These calculated values have been blurred a little, so none is exact.

For a system consisting of the arsenic interstitial at site 3 (4 Ti and 4 Si neighbours) in an amorphous Ti0.50Si0.50 contact layer on silicon (sample 17), the approximate r2SCAN (VASP, relaxed) change in electron Schottky barrier height is about -0.01 eV.
The approximate DFT-HSE06 value of the pairing energy (> 0 is attractive) for neutral pair from neutral constituents for P on Ge's site next to P on Ge's site in α-quartz GeO2 (P3121) (remark: the host may rearrange around P_Ge–P_Ge(0)) is about 1.91 eV.
For the interface segregation energy E_seg with respect to bulk Ge for interstitial O at the Ge/Si(110) interface (sheet concentration of 0.8×10¹⁴ atoms/cm²), the approximate DFT-r2SCAN value is about -1.56 eV.
Result for B in place of Al or Ga at the interface of Al0.25Ga0.75As on GaAs(001) (1.56×10¹⁴ per cm²), approximate DFT-r2SCAN level, solute energy within Al0.25Ga0.75As referenced to that within GaAs: 0.1 eV.
For a system consisting of Mg on Hf's site next to Si on Hf's site in monoclinic HfO2 (P21/c), the approximate DFT-HSE06 pairing energy (> 0 is attractive) for E_F at midgap is about 0.7 eV.
System: a HgI2/GeI2 heterobilayer (remark: this method failed a lab check: barrier for holes); functional: approximate r2SCAN+rVV10 with HSE06 band edges; ΔE_v (GeI2 relative to HgI2): about 0.36 eV.
The approximate DFT-r2SCAN functional places the lowest energy found at a separation of 5.02 Å relative to the nearest-neighbor pair (charge state +2) for a vacant O site complexed with a Ge substitutional on Zr in monoclinic ZrO2 at 0.74 eV.
The entry for B on Ge's site next to Si on Ge's site in diamond-cubic Ge (Fd-3m) records the approximate DFT-HSE06 pairing energy (> 0 is attractive) for neutral pair from neutral constituents as 0.3 eV.
In the case of a Ti substitutional on Al complexed with a La substitutional on Al in α-Al2O3, the pairing energy (> 0 is attractive) for La_Al⁰ + Ti_Al⁰ -> (La_Al–Ti_Al)⁰ from approximate DFT-r2SCAN is about -0.10 eV.
